Formula & Space group & System & Method & Remark & Result \\
\hline
Sc$_2$Si$_2$O$_7$(110) with a CuZn(110) overlayer & - & - & ML-r²SCAN+rVV10 with HSE06 band edges & - & φ$_{Bn}$ 1.94 eV \\
GaRuZrTi & No. 99 & - & ML-r2SCAN meta-GGA & - & plasma frequency 3.19 eV \\
SnBa$_4$Sb & No. 107 & - & ML-r²SCAN+rVV10 & - & elastic shear modulus 12.4 GPa \\
Sn-terminated Zr$_2$SnC(0001) with a TiAl(101) overlayer & - & - & ML-r²SCAN+rVV10 & this method failed a lab check & interfacial work of separation 2.70 J/m² \\
C8H9NS & P21/c & - & ML-r²SCAN+rVV10 & - & hole eff. mass 6.5 m0 \\
MgCuGe$_3$N$_5$ & No. 9 & - & ML-HSE06 hybrid DFT & - & predicted bandgap energy 1.84 eV \\
Nb4VSn2 & R-3m & - & ML-r2SCAN meta-GGA & - & plasma frequency 2.61 eV \\
Na3Pt4Zn7 & Immm & - & ML-r2SCAN meta-GGA & - & incompressibility 76 GPa \\
La$_5$Ga$_{15}$Ag$_3$PW$_8$ & No. 123 & - & ML-r2SCAN meta-GGA & - & predicted bandgap energy 0.00 eV \\
CdPtPb2S3O3 & Cmmm & - & ML-r2SCAN meta-GGA & - & ρ(300 K) 62 micro-ohm cm \\
BaPtAuAs2 & P4/nmm & - & ML-GGA-PBEsol & - & formation enthalpy -0.73 eV atom⁻¹ \\
monolayer WS2 on Ag(110) & - & - & ML-r²SCAN+rVV10 & - & ideal work of separation (unrelaxed) 0.70 J/m² \\
Cu3Au(111) on LaInO3(001) (orthorhombic perovskite structure) & - & - & ML-r²SCAN+rVV10 & this method failed a lab check & interfacial work of separation 1.30 J/m² \\
Fm-3m LaS(100) on Fd-3m C(111) & - & - & ML-r²SCAN+rVV10 with HSE06 band edges & this method failed a lab check & φ$_{Bn}$ 4.01 eV \\
AlAg$_2$ & No. 139 & - & ML-r2SCAN meta-GGA & - & ρ(300 K) 5.1 micro-ohm cm \\
ScCuIO$_6$ & No. 102 & - & ML-r2SCAN meta-GGA & - & CBM effective mass 5.5 m0 \\
Pt$_5$Pd$_6$Co$_4$La$_2$Sc$_3$(211) surface & No. 7 & - & ML-r2SCAN meta-GGA & - & surface energy γ 1.57 J/m² \\
NaIrSn2 & Cmcm & - & ML-r2SCAN meta-GGA & - & plasma frequency 4.11 eV \\
CrNdOS$_2$ & No. 12 & - & ML-r2SCAN meta-GGA & - & formation enthalpy -2.24 eV atom⁻¹ \\
V$_3$TaB$_4$O$_{16}$ & No. 141 & - & ML-HSE06 hybrid DFT & - & predicted bandgap energy 3.37 eV \\
Sc$_8$La$_8$SbPSe$_{12}$S$_8$Br$_2$ & No. 1 & - & ML-G0W0 with spin-orbit coupling & - & predicted bandgap energy 2.03 eV \\
YBO3 & Pnma & - & ML-r2SCAN meta-GGA & without LO-TO splitting & maximum zone-center phonon frequency (no LO-TO splitting) 1367 cm⁻¹ \\
GeS$_2$ & No. 122 & substitutional phosphorus on the germanium site & ML-HSE06 hybrid DFT & further charges may be stable & acceptor level (0/−1) above E$_v$ 2.45 eV \\
SnOs$_7$O & No. 119 & - & ML-r2SCAN meta-GGA & - & incompressibility 293 GPa \\
Pt$_4$CaP$_3$ & No. 123 & - & ML-r2SCAN meta-GGA & - & incompressibility 158 GPa \\
amorphous Nb$_{0.85}$Bi$_{0.15}$O$_{2.35}$ & - & - & ML-r²SCAN+rVV10 & a learned potential made the glass & Young's modulus E 63 GPa \\
CsNaLiBi & P-3m1 & - & ML-r²SCAN+rVV10 & - & elastic shear modulus 8.8 GPa \\
InPbBaLiSbSe$_2$ & No. 166 & - & ML-r2SCAN meta-GGA & - & formation enthalpy -1.09 eV atom⁻¹ \\
Sc$_3$BS$_6$ & No. 36 & - & ML-r²SCAN+rVV10 & - & hole eff. mass 0.84 m0 \\
RuCoSrO$_5$(001) surface & No. 15 & - & an ML model of the study of adsorption in HSE06 (starting from r²SCAN's structures) & - & E$_{ads}$ of OH (HSE06) 0.77 eV \\
Pna21 ZnSiN2(010) on Ima2 Ca2Ga2O5(010) & - & - & ML-r²SCAN+rVV10 with HSE06 band edges & - & hole barrier from the film into the substrate 0.51 eV \\
PdCrO$_4$ & No. 74 & - & ML-r²SCAN+U, with HSE06's ε∞ & - & static relative permittivity 14.6 \\